Surrogate-model predictions

At the ML-r²SCAN+rVV10 level, P4/nmm Ba2OTe(001) on Aea2 Si2CN4(100) shows a work of interfacial separation of 0.55 J/m^2.

According to ML-r²SCAN+rVV10, Cmcm Pd3S(110) on P42/mnm IrO2(110) has a work of interfacial separation of 2.22 J/m^2.

According to ML-r²SCAN+rVV10, P63/mmc Ti2AlN(10-10) on P4/mmm TaRu(110) has a work of interfacial separation of 2.58 J/m^2.

At the ML-r²SCAN+rVV10 level, the cubic C (111)/trigonal BaMg₂As₂ (101̄1) interface shows a work of interfacial separation of 1.3 J/m^2.

At the ML-r²SCAN+rVV10 level, the hexagonal Be (0001)/hexagonal BN (0001) interface (remark: this method failed a lab check: work of separation) shows a work of interfacial separation of 0.4 J/m^2.

According to ML-r²SCAN+rVV10, the cubic CaTe (100)/PbFCl-type BaHCl (001) interface has a work of interfacial separation of 0.74 J/m^2.

At the ML-r²SCAN+rVV10 level, Pb (111)/Ta₂C (011̄2) (remark: this method has passed no lab check, and failed one on pairs that react) shows a work of separation (WoS) of 2.3 J/m^2.

According to ML-r²SCAN+rVV10, C2/m Nb2Se(100) on P6/mmm CoSn(0001) has a work of interfacial separation of 2.74 J/m^2.

At the ML-r²SCAN+rVV10 level, the hexagonal Nb₃S₄ (101̄0)/orthorhombic KNbO₃ (010) interface (remark: this method failed a lab check: work of separation) shows a work of interfacial separation of 1.48 J/m^2.

According to ML-r²SCAN+rVV10, I4/mcm Cr5B3(101) on Fd-3m LaPt2(100) has a work of interfacial separation of 3.75 J/m^2.

At the ML-r²SCAN+rVV10 level, the bcc Cs (100)/NaTl-type LiGa (100) interface shows a work of interfacial separation of 0.54 J/m^2.

According to ML-r²SCAN+rVV10, the trigonal Ag₂F (101̄0)/orthorhombic Sr₂Ta₂O₇ (010) interface (remark: this method failed a lab check: work of separation) has a work of interfacial separation of 0.96 J/m^2.